Estimates, from a fitted model

For each compound: ML-estimated bandgap [eV]; ML-estimated static dielectric constant; ML-estimated volume per atom [Å^3]
BiBPbSe4 | 1.1 41 26
CsHg4Ga5Se12 | 1.9 13 27
Hg0.16Cd1.84AlLiS4 | 3.3 8 22
Ba3In2As4 | 0.9 19 31
NbH4PO3 | 3.5 8 11.0
LiCdAs | 0.60 17 20
Cs4V0.1HgHSe3.9O0.5 | 1.7 9 35
In(KTe)3 | 2.2 8 40
Na2MnTl2Sn2Te7 | 0.8 21 33
CuPSe | 1.0 12 19.4
Sr3P1.98As0.02S8 | 3.4 10 24
Fe4ICl3O4 (P4/nmm) | 2.1 10 18.1
Fe4Cl0.8Br0.2I3O4 | 1.9 9 21
Na0.85K0.15ZnAs | 1.1 16 22
NaNd6EuGeO13 | 4.0 20 14.8
TiCo0.63Ni0.37O3 | 2.2 20 10.3
Cu3NbS3.76Se0.24 | 2.5 6.3 20
ZnCu3Hf4O12 | 2.4 25 11.2
PdIn5Te8 | 0.76 15 33
SnS1.85Se0.15 | 2.0 14 23
MgCl0.12I1.88 | 5.1 7.5 34
Ca4La0.8ErB2.2O10 (Cm) | 5.9 13 13.3
SrAg3Sb3S7 | 1.7 33 23
Cs2P1.94As0.06PdSe6 | 1.6 8 31